Surrogate-model predictions for possibly hypothetical materials (not first-principles results)

ML-r2SCAN+rVV10 with HSE06 band edges gives Cmcm Ta3N5(001) on P42/nmc HfO2(100) a conduction offset (film less substrate) of -2.1 eV.